## rhenium (P63/mmc), isolated Mn solute atom
ML-r2SCAN results
impurity solution energy relative to its pure element: 0.22 eV

## palladium (I41/amd), isolated Ta solute atom
ML-r2SCAN results
impurity solution energy relative to its pure element: -2.94 eV

## elemental bismuth (R-3m), isolated As solute atom
ML-r2SCAN+rVV10 results
impurity solution energy relative to its pure element: 0.29 eV

## Tl (R-3m), dilute Au solute
ML-r2SCAN+rVV10 results
impurity solution energy relative to its pure element: 0.26 eV

## elemental manganese (I-43m), isolated Ru solute atom
ML-r2SCAN results
impurity solution energy relative to its pure element: -0.70 eV

## elemental antimony (R-3m), isolated Cu solute atom
ML-r2SCAN+rVV10 results
impurity solution energy relative to its pure element: 1.14 eV

## gold, isolated Sn solute atom
ML-r2SCAN results
impurity solution energy relative to its pure element: 0.10 eV

## carbon (R-3m), isolated Ru solute atom
ML-r2SCAN+rVV10 results
impurity solution energy relative to its pure element: 4.97 eV

## iridium (Fm-3m), isolated Pt solute atom
ML-r2SCAN results
impurity solution energy relative to its pure element: 0.26 eV

## arsenic (R-3m), isolated Sn solute atom
ML-r2SCAN+rVV10 results
impurity solution energy relative to its pure element: 0.26 eV